| Formula | Symmetry | Method | Elastic constant (C33) [GPa] |
|---|---|---|---|
| K2HgGeTeSe3 | Cm, monoclinic | ML-r2SCAN+rVV10 | 39 |
| Ti5C4In | R-3m | ML-r²SCAN | 331 |